Task: estimate the ML-r2SCAN shifted to the HSE06 gap result for Na2SeO4 (Fddd, #70).
Answer: photon energy at which the direct absorption coefficient reaches 10 μm⁻¹ 6.85 eV

Task: estimate the ML-r2SCAN+rVV10 shifted to the HSE06 gap result for PdNaCsSb2 (Cmcm, #63).
Answer: photon energy at which the direct absorption coefficient reaches 10 μm⁻¹ 1.36 eV

Q: What does ML-r2SCAN shifted to the HSE06 gap give for Sr2V2O7 (R3)?
A: The photon energy at which the direct absorption coefficient reaches 10 μm⁻¹ is 5.05 eV.

Task: estimate the ML-r2SCAN shifted to the HSE06 gap result for Bi2ZnO4 (C2/c, #15).
Answer: photon energy at which the direct absorption coefficient reaches 10 μm⁻¹ 4.22 eV

Q: What does ML-r2SCAN shifted to the HSE06 gap give for Cu7Y4O16 (P2_13, #198)?
A: The photon energy at which the direct absorption coefficient reaches 10 μm⁻¹ is 1.98 eV.

Task: estimate the ML-r2SCAN shifted to the HSE06 gap result for Cs2InCrF6 (Fm-3m).
Answer: photon energy at which the direct absorption coefficient reaches 10 μm⁻¹ 4.70 eV

Q: What does ML-r2SCAN shifted to the HSE06 gap give for Mg2AsO4H (Cc, #9)?
A: The photon energy at which the direct absorption coefficient reaches 10 μm⁻¹ is 6.20 eV.

Task: estimate the ML-r2SCAN+U shifted to the HSE06 gap result for NiCaGe2O6 (P2_1/c, #14).
Answer: photon energy at which the direct absorption coefficient reaches 10 μm⁻¹ 5.79 eV

Task: estimate the ML-r2SCAN+rVV10 shifted to the HSE06 gap result for C12F10Cl2NRbO5 (P-1, #2).
Answer: photon energy at which the direct absorption coefficient reaches 10 μm⁻¹ 3.14 eV

Task: estimate the ML-r2SCAN shifted to the HSE06 gap result for LiBr (P6_3mc, #186).
Answer: photon energy at which the direct absorption coefficient reaches 10 μm⁻¹ 7.08 eV

Task: estimate the ML-r2SCAN+rVV10 shifted to the HSE06 gap result for RuRb2I6 (Fm-3m, #225).
Answer: photon energy at which the direct absorption coefficient reaches 10 μm⁻¹ 1.52 eV

Task: estimate the ML-r2SCAN+U shifted to the HSE06 gap result for Na3V2O10P2 (P-1, #2).
Answer: photon energy at which the direct absorption coefficient reaches 10 μm⁻¹ 2.40 eV

Q: What does ML-r2SCAN+rVV10 shifted to the HSE06 gap give for ordered K0.5Na0.5TmTeSe (P2_1/c, #14)?
A: The photon energy at which the direct absorption coefficient reaches 10 μm⁻¹ is 3.21 eV.

Q: What does ML-r2SCAN shifted to the HSE06 gap give for TlC4O2F2 (P-1, #2)?
A: The photon energy at which the direct absorption coefficient reaches 10 μm⁻¹ is 4.55 eV.

Task: estimate the ML-r2SCAN+rVV10 shifted to the HSE06 gap result for C26H20Se2O8 (P-1).
Answer: photon energy at which the direct absorption coefficient reaches 10 μm⁻¹ 3.78 eV

Q: What does ML-r2SCAN+rVV10 shifted to the HSE06 gap give for C18H14Si4 (P-1)?
A: The photon energy at which the direct absorption coefficient reaches 10 μm⁻¹ is 4.27 eV.